formula  symmetry  method  bulk modulus [GPa]
Co2IrSb  I-4m2  ML-DFT-r2SCAN  190
monoclinic BaRhTaO₅  No. 15  ML-r2SCAN+rVV10  133
CaMg4Zn4  P42/nmc  ML-DFT-r2SCAN  46.4
monoclinic Sr₇Ti₄SnTe₁₆  No. 12  ML-r2SCAN+rVV10  33.9
HfZr2N4  Pnma  ML-DFT-r2SCAN  220
orthorhombic BaSrPt₂Ga₂  No. 44  ML-DFT-r2SCAN  62
cubic Co₆YO₈  No. 225  ML-DFT-r2SCAN  159
trigonal La₃Ni₂Ru₂In₄  No. 164  ML-DFT-r2SCAN  80